{"compound": "X2 oxyorthosilicate-type yttrium orthosilicate (001)/sodium(110) interface", "method": "ML-r2SCAN+rVV10", "remark": "this method failed a lab check", "interfacial work of separation [J m-2]": 0.71}
{"compound": "Zn(0001) on SnO2(110) (rutile structure)", "method": "ML-r2SCAN+rVV10", "remark": "this method failed a lab check", "interfacial work of separation [J m-2]": 1.12}
{"compound": "Pt(111) on Sr2TiO4(001) (K2NiF4 structure)", "method": "ML-r2SCAN+rVV10", "remark": "this method failed a lab check", "interfacial work of separation [J m-2]": 1.18}
{"compound": "fluorite-type nickel disilicide (110)/lead(111) interface", "method": "ML-r2SCAN+rVV10", "remark": "this method failed a lab check", "interfacial work of separation [J m-2]": 1.15}